Neither calculated nor measured, every value below is a machine-learned model's estimate of what the named method would find. Some random noise has been added.

The value we adopt for the surrogate r2SCAN best-site segregation energy (interface minus semiconductor interior) of an interstitial Ti atom sitting between the TiB (relaxed from COD 9008946) film and the Si(001) surface (remark: an idealized interface) is -2.5 eV.
When the Nb(110)/S-ended Ti2SC(0001) (211 MAX structure) interface after the addition of S at a coverage of 0.58 ML (remark: this method has passed no lab check, and failed one on pairs that react) is treated with surrogate r2SCAN+rVV10, the interfacial work of separation is 0.57 J/m2.
Next is an interface holding O at a dose of 1.2e15 cm^-2 between AgMg(110) and wurtzite-type GaN(10-10) (remark: not checked against measurements), where surrogate r2SCAN puts the relaxed separation work (lower of the values for leaving the impurity on the film or on the substrate) at 0.4 J/m².
Within the surrogate HSE06 approximation, the sequential binding energy (energy with which the preformed neutral cluster holds one further neutral interstitial) for an extra Ni atom between lattice sites trapped by a monovacancy with three S substituted in its first shell in silicon takes the value 1.6 eV.
Within the surrogate r2SCAN approximation, the minimum segregation energy (interface minus semiconductor interior, at the most favourable site) for Sn at a site normally held by Si sitting between the SrSi (relaxed from COD 1538529) film and the SiGe(110) surface (remark: an idealized interface) takes the value about -1.3 eV.
The surrogate HSE06 pair binding energy for a single Hf interstitial and an extra S atom between lattice sites side by side in zinc-blende ZnSe (remark: all defects neutral) is 3.5 eV.
Applied to a defect pair in zircon, ZrSiO4 with interstitial Mo next to Bi occupying one O site, surrogate HSE06 gives the neutral binding energy (referenced to the two isolated neutral defects, positive if pairing is favoured) as 3.84 eV.
For the relaxed separation work for the interface between TiN(001) and sinoite-type Si2N2O(110) containing Al at 1/2 monolayer coverage (remark: not checked against measurements), the surrogate r2SCAN value is 1.4 J/m².
The predicted interface segregation energy for an interface between PtGe and Si(111) containing the H_i defect (remark: an idealized interface), using surrogate r2SCAN, is -0.42 eV.
For an interstitial Co atom at the boundary between Si(001) and a film of Be5Au (remark: an idealized interface), the bulk-to-interface transfer energy (dopant energy at the best interface site minus that in the semiconductor) at the surrogate r2SCAN level of theory is about -2.3 eV.
For Nb3Pt on Si(001) with B substituting for Si at the interface (remark: an idealized interface), the surrogate r2SCAN dopant segregation energy (positive if the dopant prefers the semiconductor interior to every interface site) is -0.8 eV.
The surrogate HSE06 number for the pair binding energy (energy of the isolated neutral defects minus that of the neutral pair) of N on a host lattice site immediately neighbouring Ag at a site normally held by Ge in Ge is 1.43 eV.
For the relaxed separation energy per unit area of the interface between Pd(111) and spinel-type MgAl2O4(001) containing 12.3 F atoms per square nanometre (remark: not checked against measurements), surrogate r2SCAN yields about 0.6 J/m².
In surrogate HSE06, the pairwise binding energy associated with the vanadium interstitial and an interstitial W atom on neighbouring sites in ZrO2 (P21/c) (remark: all defects neutral) is 0.58 eV.
The relaxed work of separation that surrogate r2SCAN assigns to the Sr(001)/ZrN(110) (rock salt structure) junction incorporating 11.3 atoms/nm² of B (remark: not checked against measurements) is 2.3 J/m2.
The entry for the Rh(001)/LaPO4(010) (monazite structure) stack with 7.0e14 H atoms per square centimetre between the layers (remark: not checked against measurements) records the surrogate r2SCAN work of separation (relaxed separated slabs minus the joined interface, per unit area, with the impurity on its preferred side) as about 0.4 J/m².
The surrogate HSE06 interstitial binding energy (relative to the existing neutral cluster and a distant neutral interstitial, positive if bound) for one Ti atom in an interstitial position added to a monovacancy with four Te substituted in its first shell in Ge is 1.2 eV.
